# ML estimates for known or invented materials (not simulated directly)

ML-DFT-r2SCAN run on Sc4Sn3 (space group I-43d) finished: reflectance (λ = 650 nm) = 50 %
ML-DFT-r2SCAN run on La6ThZn5Pt12 (space group Immm, #71) finished: C11 = 164 GPa